Machine-learning estimates, not calculations

ML-HSE06 run on tetragonal GeO2, 1NN complex of the Ga-on-O substitution with Fe at an interstitial site finished: binding energy at E_F = the valence band's top = -2.78 eV
ML-predicted HSE06 run on rutile TiO2, one Cu atom in place of a host Ti atom next to Sn at a site normally held by Ti (remark: shallow levels aren't counted) finished: 0/-1 charge-state transition energy above the VBM = 0.47 eV
estimated HSE06 run on diamond cubic Si [Fd-3m], C_i-Ni_i complex finished: binding energy (positive if they attract) (C_i(+1) + Ni_i(0) → C_i–Ni_i(+1)) = 0.73 eV
surrogate HSE06 run on hafnon, HfSiO4, one Ba atom in place of a host Si atom and substitutional Al on the Si site side by side (remark: shallow levels aren't counted) finished: location of ε(0/-1) above the valence band edge = 1.37 eV
ML-HSE06 run on wurtzite GaN, 1NN complex of the P-on-Ga substitution with Mn substituting for Ga finished: binding energy (positive if they attract) (Fermi level at mid-gap) = 1.15 eV
ML-predicted HSE06 run on θ-Al2O3, Si on O's site next to interstitial N finished: binding energy of the pair in charge state -1 = 1.28 eV
ML-HSE06 run on 4H-SiC [P63mc], substitutional Cl on the C site immediately neighbouring a single I atom replacing Si (remark: shallow levels aren't counted) finished: +1/0 thermodynamic level (from VBM) = 2.21 eV
ML-estimated r2SCAN run on CdTe, Sn interstitial in the +2 charge state, zinc-blende finished: migration barrier = 0.9 eV
ML-HSE06 run on cubic diamond (C), Al substituting for C paired with substitutional Pt on the C sublattice (remark: shallow levels aren't counted) finished: transition level above valence band (-2/-3) = 4.99 eV
surrogate HSE06 run on m-HfO2, substitutional P on the O site as a nearest neighbour of In at a site normally held by Hf finished: binding energy (positive if they attract) (In_Hf(-1) + P_O(+7) → In_Hf–P_O(+6)) = 2.07 eV
ML-estimated HSE06 run on wurtzite AlN, Ag on Al's site next to Ga on Al's site finished: charge-conserving binding energy for Ag_Al(-1) + Ga_Al(0) → Ag_Al–Ga_Al(-1) = 0.02 eV
ML-predicted HSE06 run on crystalline InGaZnO4, with Ga and Zn ordered in rows, Mn at a site normally held by In immediately neighbouring a single Cr interstitial (remark: shallow levels aren't counted) finished: thermodynamic +3/+2 level above the valence band = 1.18 eV
surrogate HSE06 run on α-Ge, aluminum substituting for germanium paired with an extra, interstitial chlorine atom finished: Fermi-level-dependent binding energy at mid-gap = 0.9 eV
surrogate HSE06 run on hexagonal La2O3 [P-3m1], Ca_La substitution paired with Si on the La site (remark: shallow levels aren't counted) finished: 0/-2 level relative to the VBM = 4.76 eV
ML-estimated HSE06 run on α-quartz SiO2, complex of substitutional aluminum on the silicon sublattice and interstitial nitrogen (remark: shallow levels aren't counted) finished: ε(+1/0) referenced to the valence band edge = 1.82 eV
ML-estimated HSE06 run on ZrSiO4 [I41/amd], In replacing a Zr atom next to a H_i interstitial finished: energy lowering upon pairing, In_Zr(0) + H_i(+1) → In_Zr–H_i(+1) = 0.26 eV
estimated HSE06 run on h-BN, Ca in place of one B atom beside As in place of one B atom finished: energy lowering upon pairing, As_B(+2) + Ca_B(0) → As_B–Ca_B(+2) = 1.06 eV
estimated HSE06 run on rhombohedral LaAlO3 [R-3c], boron on the lanthanum site paired with a Ta_Al substitution (remark: shallow levels aren't counted) finished: -3/-4 level relative to the VBM = 5.2 eV
ML-HSE06 run on Si2N2O [Cmc21], As_N-V_N pair (remark: shallow levels aren't counted) finished: transition level below conduction band (0/-1) = 3.25 eV
surrogate HSE06 run on CuAu-I ordered InGaAs2, one Ca atom in place of a host Ga atom and Zn substituting for Ga on neighbouring sites, an ordered alloy finished: energy gain upon Ca_Ga(-1) + Zn_Ga(-1) → Ca_Ga–Zn_Ga(-2) = -0.31 eV
ML-predicted HSE06 run on bixbyite In2O3 [Ia-3], sulfur on the oxygen site paired with a Ti_In substitution finished: binding energy (positive if they attract) (between neutral defects) = 0.05 eV
ML-predicted HSE06 run on monoclinic Ga2O3, complex of lithium at a gallium site and a manganese atom at an interstitial site finished: equilibrium binding energy at the host's own trapped hole's level = 1.05 eV
estimated HSE06 run on beta-Si3N4, single Mg atom replacing Si and La on the Si sublattice on neighbouring sites finished: binding energy when E_F lies at mid-gap = -1.05 eV
ML-HSE06 run on Hf0.5Zr0.5O2 in hafnia's polar orthorhombic form, with Hf and Zr in alternate (001) planes, Lu_Hf-Zr_Hf complex finished: binding energy (positive if they attract) (Lu_Hf(-1) + Zr_Hf(-1) → Lu_Hf–Zr_Hf(-2)) = -0.1 eV
estimated HSE06 run on monoclinic ZrO2, substitutional S on the O sublattice paired with Ti on the Zr site finished: binding energy (positive if they attract) (S_O(+6) + Ti_Zr(0) → S_O–Ti_Zr(+6)) = 0.96 eV
estimated HSE06 run on wurtzite ZnO, Al_Zn-Cr_i pair finished: binding energy for Al_Zn(+1) + Cr_i(0) → Al_Zn–Cr_i(+1) = -0.02 eV
ML-predicted HSE06 run on zinc-blende ZnTe, silver in place of one zinc atom next to a missing zinc atom finished: energy released by the reaction Ag_Zn(0) + v_Zn(0) → Ag_Zn–v_Zn(0) = 0.42 eV
ML-predicted HSE06 run on fluorite CeO2, I_O substitution paired with a P_O substitution finished: binding energy of the pair in charge state -2 = 0.54 eV
ML-predicted HSE06 run on rutile SnO2, C_O substitutional defect next to one Zn atom in place of a host Sn atom (remark: shallow levels aren't counted) finished: transition level above valence band (+2/0) = 2.48 eV
ML-estimated HSE06 run on cubic GaAs, As on Ga's site next to Sn on Ga's site finished: energy gain upon As_Ga(0) + Sn_Ga(+1) → As_Ga–Sn_Ga(+1) = 0.11 eV
surrogate HSE06 run on cuprite (Cu2O), complex of carbon on the oxygen site and a V_Cu vacancy (remark: shallow levels aren't counted) finished: transition level below conduction band (-1/-2) = 0.21 eV
ML-predicted HSE06 run on fluorite CaF2, Se_F-Mn_i complex (remark: shallow levels aren't counted) finished: transition level above valence band (+5/+4) = 1.04 eV